Estimated by a model fitted to DFT

Ca4Bi2O (001) [I4/mmm] with a Cu2ZnGeS4 (001) [I-42m] overlayer; surrogate r2SCAN+rVV10; work of interfacial separation 0.8 J m-2
Ta (110)–rutile-type ZnF2 (110) interface; surrogate r2SCAN+rVV10 (remark: this method failed a lab check: a work of adhesion's change between two substrates); work of separation (WoS) 1.4 J m-2
BiGaO3 (001) [Pcca] with a Zr2Si (101) [I4/mcm] overlayer; surrogate r2SCAN+rVV10 (remark: this method failed a lab check: work of separation); work of interfacial separation 2.3 J m-2
Al (111) [Fm-3m] with a Ti3InN (100) [Pm-3m] overlayer; surrogate r2SCAN+rVV10; work of interfacial separation 2.7 J m-2
Ba3W2O9 (01-12) [R-3c] with a HoHg (110) [Pm-3m] overlayer; surrogate r2SCAN+rVV10 (remark: this method failed a lab check: work of separation); work of interfacial separation 1.4 J m-2
SrCl2 (110) [Fm-3m] with a ScSi (001) [Cmcm] overlayer; surrogate r2SCAN+rVV10 (remark: this method failed a lab check: work of separation); work of interfacial separation 0.8 J m-2
VN (100) [Fm-3m] with an YbHg (110) [Pm-3m] overlayer; surrogate r2SCAN+rVV10; work of interfacial separation 1.7 J m-2
Rh (111)–MnP-type NiSi (111) interface; surrogate r2SCAN+rVV10 (remark: this method has passed no lab check, and failed one on pairs that react); work of separation (WoS) 4.7 J m-2